Approximate values from a learned model for known or invented materials (not first-principles results)

ML-r²SCAN run on HgSn3Cu6Ga18CdMg3 [C2/m, No. 12] finished: enthalpy of formation = -0.01 eV atom⁻¹